ML estimates for known or invented materials:

compound; space group; method; remark; result
Ra2PdBi; Fm-3m; ML-HSE06; -; predicted band gap 0.1 eV
K₂Ni₃S₄; Fddd, no. 70; ML-r²SCANh; -; static dielectric constant 9
CsNpO₃(100); Pm3̄m, no. 221; an ML model of the study of adsorption in HSE06+D4 (starting from r²SCAN's structures); -; adsorption energy of O by HSE06+D4 3.6 eV
β-Al₀.₇₅In₀.₂₅GaO₃/β-Al₀.₇₅Ga₁.₂₅O₃ heterojunction on a (010) β-Al₀.₅Ga₁.₅O₃ substrate; -; an ML model of a dielectric-dependent hybrid + spin-orbit coupling; this method failed a lab check; electron barrier from the first layer into the second 0.3 eV
Ni(111) on Ga2O3(0001) (corundum structure); -; ML-r²SCAN+rVV10 with HSE06 band edges; -; electron barrier 1.9 eV
La2InTe; Cmcm; ML-r2SCAN; -; shear modulus 28 GPa
K0.5Ag0.5NbO3/AgNbO3 on K0.5Na0.5Ta0.5Nb0.5O3(001); -; an ML model of a dielectric-dependent hybrid + spin-orbit coupling; this method failed a lab check; electron barrier from the first layer into the second 0.0 eV
amorphous Si70Ta20Sc10 oxynitride with 12% N; -; an ML model of a learned potential; -; density 3.5 g/cm³
KPd₂Te₂; I4/mmm, no. 139; ML-r2SCAN; -; bulk modulus 39 GPa
VAu₂–InGaAs₂ (001) interface; -; ML-r2SCAN; -; interface energy 0.7 J/m²
BL MgCu₃Br₂(OH)₆; -; ML-r²SCAN+rVV10; this method failed a lab check; work of separation 0.68 J/m²
Cu3Zr on amorphous SiO2; -; ML-r2SCAN; a learned potential made the glass; unrelaxed work of separation 1.1 J/m²